# Values estimated by a neural network for possibly hypothetical materials

ML-r²SCAN shifted to the HSE06 gap gives Ac2O5Pt [R3c] an ordinary refractive index at 589 nm of 2.31.

ML-r²SCAN+rVV10 shifted to the HSE06 gap gives GeAs2Se6 [R3] an ordinary refractive index at 589 nm of 3.82.